In place of calculations or measurements, all entries below give a machine-learned model's estimate of what the named method would yield. Some random noise has been added.

Density functional theory with ML-predicted r2SCAN meta-GGA puts the best-site segregation energy for an extra Nb atom between lattice sites at the boundary between Ge(100) and a film of Mo (bcc) (remark: an idealized interface) at about -2.3 eV.
At the ML-predicted r2SCAN meta-GGA level, the interfacial segregation energy for the ZrSi$_2$/Ge(111) interface with Te occupying one Ge site (remark: an idealized interface) is -2.3 eV.
In the case of O$_\text{P}$–Zr$_\text{In}$ in InP, the binding energy (positive if they attract) (between neutral defects) from ML-predicted HSE06 hybrid DFT is 0.7 eV.
Note on the Cu(111)-on-AlF$_3$(01-12) interface carrying F at a dose of 1.2e15 cm^-2 (remark: this method failed a lab check: a work of adhesion's change between two substrates): work of separation (relaxed, with the impurity staying on whichever surface gives the lower energy) with ML-predicted r²SCAN+rVV10 is 0.73 J/m².
This section concerns the Sn_Si substitutional defect at the interface of Si(100) with an overlayer of WGe$_2$ (MoSi2 type) (remark: an idealized interface), whose bulk-to-interface segregation energy in ML-predicted r2SCAN meta-GGA is about -0.9 eV.
For an extra B atom between lattice sites trapped by a single Be3V defect in diamond-cubic Ge, we find the ML-predicted HSE06 hybrid DFT trap binding energy (last interstitial only, all species neutral, positive if trapped) to be about 2.7 eV.
Going by ML-predicted HSE06 hybrid DFT, the association energy (neutral defects, positive = bound) for a Zn_i-N_i pair in β-silicon nitride should be about 4.4 eV.
We report the ML-predicted HSE06 hybrid DFT binding energy of the added interstitial for the vacancy-dopant cluster B3V in diamond cubic Si (#227) after capturing one S atom in an interstitial position (remark: all defects neutral) as 5.88 eV.
With exchange and correlation described by ML-predicted r2SCAN meta-GGA, the interface segregation energy (referenced to the dopant inside the semiconductor, negative if the best interface site attracts it) for the V$_3$Si/Si(110) heterointerface hosting one Sc atom in an interstitial position (remark: an idealized interface) is -2.49 eV.
Going by ML-predicted r²SCAN+rVV10, the relaxed work of adhesion for Ce(111) deposited over a sheet density of 1.3e15 C atoms per cm² on PtCoO$_2$(11-20) (remark: this method has passed no lab check, and failed one on pairs that react) should be 2.23 J/m².
The ML-predicted HSE06 hybrid DFT number for the binding energy of the complex for neutral defects (isolated defects minus complex) of the Sn(Ge)–Cr(i) center in zinc-blende SiGe (alloy with ordered site occupancy) is 0.3 eV.
In ML-predicted r2SCAN meta-GGA, the relaxed interfacial work of separation associated with an overlayer of Cr(110) on Pb-terminated PbTiO$_3$(100) with 1.0e15 N atoms per square centimetre at the buried interface (remark: not checked against measurements) is about 0.4 J/m².
Within ML-predicted r2SCAN meta-GGA, the relaxed separation work for Co(0001) deposited over 1/3 ML of F on BaO(001) (remark: not checked against measurements) comes to 1.33 J/m².
What does ML-predicted r2SCAN meta-GGA give for the segregation energy per atom (most stable interface position minus a position inside the semiconductor) of H at an interstitial site at the plane of contact between NiGe and Si(100) (remark: an idealized interface)? -1.0 eV.
The value we adopt for the ML-predicted r2SCAN meta-GGA interfacial segregation energy of an extra Hf atom between lattice sites at the buried interface of a-Ti$_{0.6}$Zn$_{0.4}$O$_{1.6}$-covered SiGe(100) (remark: an idealized interface; a learned potential made the glass) is -5.2 eV.
